Estimated by a model fitted to DFT

Within ML-estimated r2SCAN+rVV10, R-3m Ca2PI(10-14) on F-43m GaSb(100) is found to have a work of separation of 0.8 J/m². Cmcm CaAg(010) on Fm-3m LiF(100) was studied in ML-estimated r2SCAN+rVV10 (remark: this method failed a lab check: work of separation), where its work of separation equals 0.5 J/m². Within ML-estimated r2SCAN+rVV10, cubic ZrRu(110) on fcc Cu(100) is found to have a work of separation of 3.6 J/m². hexagonal ZnS(10-10) on wurtz-stannite Cu2ZnSiS4(010) was studied in ML-estimated r2SCAN+rVV10, where its work of separation equals 0.6 J/m². Within ML-estimated r2SCAN+rVV10, CsCl-type TmTl(110) on columbite CaNb2O6(100) (remark: this method failed a lab check: work of separation) is found to have a work of separation of 1.6 J/m². Within ML-estimated r2SCAN+rVV10, a Ta(110) coating on Co-ended CoSi(111) (FeSi structure) (remark: this method has passed no lab check, and failed one on pairs that react) is found to have a work of separation of 4.5 J/m². Within ML-estimated r2SCAN+rVV10, orthorhombic HfSi2(021) on hexagonal Hf5Ge3(10-10) is found to have a work of separation of 3.5 J/m². cubic HfRu(110) on orthorhombic W2C(111) was studied in ML-estimated r2SCAN+rVV10, where its work of separation equals 4.4 J/m².